Rough figures, taken from calculations and perturbed at random.

Question: For a Mg-on-Al substitution next to a Ti-on-Al substitution (Mg_Al–Ti_Al) in sapphire (alumina), what is the E(0/-1) - E_VBM in approximate HSE? Answer: about 4.69 eV.
The E(0/-1) - E_VBM obtained with approximate HSE for a C-on-Si substitution next to a C-on-Si substitution (C_Si–C_Si) in alpha-quartz silica (P3221, No. 154) (remark: C_Si–C_Si(0) may not be converged; the host may rearrange around C_Si–C_Si(-1)) is 5.94 eV.
[approximate r²SCAN] The E(+2/0) - E_VBM for a Se-on-As substitution next to a vacancy on the As sublattice (Se_As–V_As) in zincblende gallium arsenide (remark: the host may rearrange around Se_As–v_As(0); Se_As–v_As can rearrange into a lower defect) is about -0.3 eV.
For a Sc-on-Hf substitution next to a Ti-on-Hf substitution (Sc_Hf–Ti_Hf) in monoclinic ordered Hf0.5Zr0.5O2 (Pc, No. 7, an ordered alloy), the E(-1/-2) - E_VBM expected from approximate r²SCAN is 2.91 eV.
Applied to a F-on-O substitution next to a Li-on-Zn substitution (F_O–Li_Zn) in monoclinic IGZO (P2/m, No. 10, an ordered alloy), approximate HSE gives the E(+1/0) - E_VBM as about 0.81 eV.
For reference, the approximate PBE0 E(+3/+1) - E_VBM for C on O's site next to F on O's site in alpha-quartz SiO2 (P3221) (remark: the host may rearrange around C_O–F_O(+3); C_O–F_O(+3) may not be converged; C_O–F_O(+1) has rearranged away from the named sites) is 1.35 eV.
Applied to a B-on-Si substitution next to a C-on-O substitution (B_Si–C_O) in low quartz (silica), approximate r²SCAN gives the E(0/-1) - E_VBM as 4.1 eV.
If you need the E(0/-2) - E_VBM for a vacancy of Ge next to interstitial H in rutile GeO2 (P42/mnm) (remark: the host may rearrange around v_Ge–H_i(0); v_Ge–H_i can rearrange into a lower defect), approximate PBE0 gives 2.2 eV.
The approximate HSE value of the E(+6/+4) - E_VBM for a N-on-O substitution next to an Y-on-Zr substitution (N_O–Y_Zr) in monoclinic ordered Hf0.5Zr0.5O2 (Pc, No. 7, an ordered alloy) (remark: the host may rearrange around N_O–Y_Zr(+6); N_O–Y_Zr(+6) may not be converged; the host may rearrange around N_O–Y_Zr(+4); N_O–Y_Zr(+4) may not be converged) is 0.4 eV.
